Estimates from a network trained on simulations for real and hypothetical materials

tetragonal ReLu2O5 [#87] | ML-r²SCAN + spin-orbit coupling | energy separation of the spin-split valence bands 0.0 meV
triclinic ZrAg2Te3 [#1] | ML-r²SCAN + spin-orbit coupling | energy separation of the spin-split valence bands 44.0 meV
monoclinic CeRb2S3 [#12] | ML-r²SCAN + spin-orbit coupling | energy separation of the spin-split valence bands 0.0 meV
monoclinic C16H18O8Zn [#5] | ML-r²SCAN + spin-orbit coupling | energy separation of the spin-split valence bands 0.0 meV
orthorhombic B2H2Cl2N2PbS2 [#19] | ML-r²SCAN + spin-orbit coupling | energy separation of the spin-split valence bands 3.3 meV
Sr3MgRu2O8 [P-3m1] | ML-r²SCAN + spin-orbit coupling | energy separation of the spin-split valence bands 0.0 meV
cubic Y4Ca3F18 [#217] | ML-r²SCAN + spin-orbit coupling | energy separation of the spin-split valence bands 0.0 meV
rhombohedral Si2H30MgO18S2 [#148] | ML-r²SCAN + spin-orbit coupling | energy separation of the spin-split valence bands 0.0 meV
monoclinic Nb2Sr3O8 [#15] | ML-r²SCAN + spin-orbit coupling | energy separation of the spin-split valence bands 0.0 meV
monoclinic Sc2Na3YSe6 [#12] | ML-r²SCAN + spin-orbit coupling | energy separation of the spin-split valence bands 0.0 meV
rhombohedral Zn3Cs2SiP4 [#160] | ML-r²SCAN + spin-orbit coupling | energy separation of the spin-split valence bands 0.0 meV
monoclinic C7Ag7MgRbO6 [#15] | ML-r²SCAN + spin-orbit coupling | energy separation of the spin-split valence bands 0.0 meV
monoclinic Sn2AgYS4 [#10] | ML-r²SCAN + spin-orbit coupling | energy separation of the spin-split valence bands 0.0 meV
monoclinic As2TeS2 [#14] | ML-r²SCAN + spin-orbit coupling | energy separation of the spin-split valence bands 0.0 meV
orthorhombic bismuth orthotantalate (BiTaO4) [#36] | ML-r²SCAN + spin-orbit coupling | energy separation of the spin-split valence bands 4.3 meV
triclinic Ga3In2AlAs6 [#2] | ML-r²SCAN + spin-orbit coupling | energy separation of the spin-split valence bands 0.0 meV
monoclinic Sn2AlBa4F15 [#7] | ML-r²SCAN + spin-orbit coupling | energy separation of the spin-split valence bands 0.7 meV
orthorhombic ZnNa2Se2 [#36] | ML-r²SCAN + spin-orbit coupling | energy separation of the spin-split valence bands 0.0 meV
Ra2CaS3 [Fddd] | ML-r²SCAN + spin-orbit coupling | energy separation of the spin-split valence bands 0.0 meV
C24H26B2O2P2 [P-1] | ML-r²SCAN + spin-orbit coupling | energy separation of the spin-split valence bands 0.0 meV
P9H18ClHfO2 [P21] | ML-r²SCAN + spin-orbit coupling | energy separation of the spin-split valence bands 1.8 meV
triclinic CaZnAsS4F [#2] | ML-r²SCAN + spin-orbit coupling | energy separation of the spin-split valence bands 0.0 meV
monoclinic BPSe [#14] | ML-r²SCAN + spin-orbit coupling | energy separation of the spin-split valence bands 0.0 meV
monoclinic Na6Ge2Se7 [#15] | ML-r²SCAN + spin-orbit coupling | energy separation of the spin-split valence bands 0.0 meV